Machine-learning estimates, not calculations

zinc-blende InP (space group F-43m), Ba on In's site next to Ba on In's site
functional: ML-HSE06
remark: shallow levels aren't counted
(2−/−) double acceptor level above the valence band: 0.68 eV